formula & space group & theory & mean electron mass [m_e] \\
\hline
Tl4Fe7(PO4)6 & No. 8 & ML-r²SCAN+U & 1.8 \\